Task: estimate the ML-r2SCAN+rVV10 result for bilayer LuAgP2Se6 (remark: this method failed a lab check).
Answer: work of separation 0.26 J/m²

Q: What does ML-r2SCAN+rVV10 give for 2L-MoCoTeO$_{6}$ (remark: this method failed a lab check)?
A: The work of separation is 0.54 J/m².

Q: What does ML-r2SCAN+rVV10 give for the HgIn$_{2}$Se$_{4}$ bilayer (space group No. 160) (remark: this method failed a lab check)?
A: The work of separation is 0.33 J/m².

Task: estimate the ML-r2SCAN+rVV10 result for 2L-MnBr$_{2}$O$_{6}$ (remark: this method failed a lab check).
Answer: work of separation 0.46 J/m²

Task: estimate the ML-r2SCAN+rVV10 result for 2L-NiI$_{2}$O$_{8}$ (remark: this method failed a lab check).
Answer: work of separation 0.50 J/m²

Q: What does ML-r2SCAN+rVV10 give for 2L-PdCl$_{2}$ (remark: this method failed a lab check)?
A: The work of separation is 0.26 J/m².

Q: What does ML-r2SCAN+rVV10 give for 2L-MnS (remark: this method failed a lab check)?
A: The work of separation is 0.38 J/m².

Q: What does ML-r2SCAN+rVV10 give for 2L-SnPO$_{3}$F (remark: this method failed a lab check)?
A: The work of separation is 0.31 J/m².

Task: estimate the ML-r2SCAN+rVV10 result for 2L-BaBi$_{2}$O$_{4}$ (remark: this method failed a lab check).
Answer: work of separation 0.35 J/m²

Q: What does ML-r2SCAN+rVV10 give for bilayer CrAgTa2S6 (remark: this method failed a lab check)?
A: The work of separation is 0.37 J/m².

Q: What does ML-r2SCAN+rVV10 give for bilayer AuAgBr4 (remark: this method failed a lab check)?
A: The work of separation is 0.25 J/m².

Q: What does ML-r2SCAN+rVV10 give for 2L-PbTiSe$_{3}$ (remark: this method failed a lab check)?
A: The work of separation is 0.33 J/m².

Task: estimate the ML-r2SCAN+rVV10 result for 2L-Ti$_{5}$P$_{2}$Se$_{4}$ (remark: this method failed a lab check).
Answer: work of separation 0.39 J/m²

Q: What does ML-r2SCAN+rVV10 give for 2L-Ta$_{2}$NiS$_{6}$ (remark: this method failed a lab check)?
A: The work of separation is 0.33 J/m².

Q: What does ML-r2SCAN+rVV10 give for 2L-Sb$_{2}$PSe$_{2}$ (remark: this method failed a lab check)?
A: The work of separation is 0.34 J/m².

Q: What does ML-r2SCAN+rVV10 give for 2L-NiS (remark: this method failed a lab check)?
A: The work of separation is 0.45 J/m².